{"formula": "Co6HfSb", "sg": "P4/mmm", "xc": "ML-r2SCAN", "bulk modulus K [GPa]": 164}
{"formula": "InErF6", "sg": "Fm-3m", "xc": "ML-r2SCAN+rVV10", "bulk modulus K [GPa]": 93}